Estimates, from a fitted model

Columns: ML-estimated band gap [eV]; ML-estimated shear modulus [GPa]; ML-estimated polycrystalline bulk modulus [gigapascals]
Ba$_{0.55}$Sr$_{1.45}$ZnWO$_6$ is 3.6 58 136
GaSr$_{1.6}$Ba$_{0.4}$H$_7$Pd is 2.4 26.0 39.3
Rb$_2$ZnSnTe$_4$ is 1.2 9.6 16.3
CsKAlI$_3$Cl$_8$ is 2.4 4.73 9.5
Zr$_{0.9}$Hf$_{0.1}$O$_2$ is 5.2 95 180
InH$_9$Y$_3$Cl$_3$ is 3.5 22.1 37.1
Cu$_{1.75}$Au$_{0.05}$Se is 1.4 19.0 78
AgCr$_{0.25}$Mg$_{0.75}$O$_2$ is 2.1 41.7 112